Machine-learning estimates, not calculations

Calculations on the Si–vacancy complex (Si(Te)–V(Zn)) in TeZn (F-43m) with ML-predicted DFT-HSE06 (remark: shallow levels aren't counted) yield a triple acceptor level (2−/3−) above E_v of 1.6 eV.
Calculations on the As–In complex (As(Zr)–In(Zr)) in monoclinic O2Zr with surrogate DFT-HSE06 (remark: shallow levels aren't counted) yield a double donor level (2+/+) above E_v of 0.35 eV.
With surrogate DFT-HSE06, we obtain for Cl on S's site next to Y on Mo's site in 2H-MoS2 (P63/mmc) (remark: shallow levels aren't counted) an acceptor level (0/−) above E_v of 0.25 eV.
With estimated DFT-HSE06, we obtain for Mg on Si's site next to a vacancy of Si in alpha-quartz SiO2 (P3221) (remark: shallow levels aren't counted) a transition level (4−/5−) above E_v of 6.52 eV.
Calculations on the Mn–Na complex (Mn(i)–Na(i)) in wurtzite GaN with estimated DFT-HSE06 (remark: shallow levels aren't counted) yield a triple donor level (3+/2+) above E_v of 1.1 eV.
With ML-estimated DFT-HSE06, we obtain for the Ga–N complex (Ga(i)–N(i)) in β-Ga2O3 (remark: shallow levels aren't counted) a transition level (2+/0) above E_v of 4.09 eV.
With ML-estimated DFT-HSE06, we obtain for the Be–Te complex (Be(Al)–Te(N)) in w-AlN (remark: shallow levels aren't counted) a triple donor level (3+/2+) above E_v of 0.21 eV.
Calculations on Na on B's site next to Na on B's site in h-BN (P63/mmc) with ML-DFT-HSE06 (remark: shallow levels aren't counted) yield a double acceptor level (−/2−) above E_v of 2.95 eV.